Learned estimates of DFT results

Zn2Ag2Mg7 (space group Imm2), (132) surface plane by ML-r2SCAN → WF 3.89 eV